Surrogate-model predictions

According to surrogate HSE06, the +5 state of Sb(i) in rutile GeO2 has a rate-limiting migration barrier of 2.05 eV. According to ML-HSE06, a complex of Ca substituting for Ga and Na substituting for Ga in β-Ga2O3 has a binding energy for all-neutral constituents of 1.07 eV. At the ML-estimated HSE06 level, the As-on-Ge substitution in the first coordination shell of one Zn atom in place of a host Ge atom in diamond-cubic Ge [Fd-3m] shows a neutral-state association energy of 1.62 eV. At the ML-HSE06 level, P on the Y sublattice in the first coordination shell of a vacancy on the Y sublattice in bixbyite Y2O3 shows a binding energy (positive if they attract) (P_Y(+2) + v_Y(-3) → P_Y–v_Y(-1)) of 2.11 eV. According to ML-r2SCAN, interstitially diffusing Se in charge state -2 in monoclinic ZrO2 has a diffusion barrier of 2.05 eV. At the ML-HSE06 level, the 1NN complex of the As_W substitutional defect with S occupying one Se site in bulk 2H-WSe2 shows a neutral complex dissociation energy of 0.01 eV. At the estimated r2SCAN level, As on the C site paired with a C vacancy with charge -1 in SiC [F-43m] (3C) shows a hopping barrier for long-range diffusion of 4.48 eV. According to surrogate HSE06, Cu at an interstitial site with substitutional Cl on the S site as its nearest neighbour in 2H-WS2 (remark: shallow levels aren't counted) has a thermodynamic charge transition level (+1/0) from the valence band of 0.75 eV. According to estimated HSE06, the Sc_La-H_i complex in rhombohedral LaAlO3 has a binding energy for Sc_La(0) + H_i(-1) → Sc_La–H_i(-1) of 0.37 eV. According to surrogate HSE06, a single N vacancy in the first coordination shell of Li on the Si sublattice in β-Si3N4 (remark: shallow levels aren't counted) has a +2/+1 level relative to the VBM of 0.7 eV. According to surrogate HSE06, the N_C-Cu_i pair in diamond (remark: shallow levels aren't counted) has an energy of the 0/-1 transition above the valence band top of 5.1 eV. According to ML-predicted HSE06, Zr on Sn's site next to a vacancy of Sn in rutile SnO2 has a pair binding energy (Zr_Sn(0) + v_Sn(-3) → Zr_Sn–v_Sn(-3)) of 1.11 eV. According to ML-predicted HSE06, N on O's site next to a vacancy of Hf in monoclinic HfO2 [P21/c] has a charge-neutral pair binding energy of 4.17 eV. At the estimated HSE06 level, S on O's site next to interstitial O in alpha-Al2O3 (remark: shallow levels aren't counted) shows a ε(+3/+2) − E_V of 0.94 eV. According to ML-HSE06, one Al atom in place of a host Hf atom immediately neighbouring W substituting for Zr in HfZrO4 [Pc] (an ordered alloy) has a complex binding energy, Al_Hf(-1) + W_Zr(+2) → Al_Hf–W_Zr(+1) of 0.71 eV. According to ML-predicted r2SCAN, As_O + V_O complex carrying total charge -1 in BeO [P63mc] (wurtzite) has a migration barrier of 4.88 eV. According to surrogate HSE06, N on O's site next to interstitial Ni in sinoite (Si2N2O) (remark: shallow levels aren't counted) has a ε(+1/0) referenced to the valence band edge of 1.64 eV. According to surrogate HSE06, Co_int^+3 in Sc2O3 [Ia-3] (bixbyite) has a hopping barrier for long-range diffusion of 1.95 eV. At the ML-HSE06 level, P on Si's site next to interstitial K in low quartz (SiO2) shows a binding energy of the neutral pair of 3.98 eV. At the ML-HSE06 level, the I_N substitutional defect as a nearest neighbour of a single Nb atom replacing B in bulk hexagonal BN shows a complex binding energy with E_F at the conduction band's bottom of 2.89 eV. At the estimated r2SCAN level, Cl(i) [+3] in GaN (wurtzite) shows a hopping barrier for long-range diffusion of 1.49 eV. At the surrogate r2SCAN level, Au_int with charge -1 in InP [F-43m] (zinc-blende) shows a migration enthalpy of 0.71 eV. At the estimated HSE06 level, Na substituting for Al paired with an O atom at an interstitial site in w-AlN shows a binding energy of the complex formed via Na_Al(-1) + O_i(0) → Na_Al–O_i(-1) of 1.2 eV. According to ML-HSE06, Be at an interstitial site adjacent to a single Ge atom replacing In in bixbyite In2O3 (remark: shallow levels aren't counted) has a +3/+1 level below the conduction band minimum of 0.09 eV.